## interface between a-La0.8Al0.2O1.5 and Si
ML-r2SCAN with hybrid band edges results
remark: a learned potential made the glass; this method failed a lab check
CBM of La0.8Al0.2O1.5 relative to Si: 1.98 eV